Surrogate-model predictions (not first-principles results)

Pr3Si2O8Br (C2/c, #15)
functional: ML-r2SCAN
hole effective mass m_h*: 4.0 m_e

Y3ScO6 (R-3, #148), chromium dopant on a scandium site (Cr_Sc)
functional: ML-r2SCAN with HSE06 band edges
remark: further charges may be stable
trap level E_t − E_v (0/-): 5.42 eV

CaMnC(1 0 1) slab (P4_2/mmc, #131)
functional: ML-PBEsol
workfunction: 2.76 eV

monolayer Sb2Te3 on an IrO2 (110) electrode
functional: ML-r2SCAN+rVV10 with HSE06 band edges
remark: this method failed a lab check
Schottky barrier Φ_n: 0.07 eV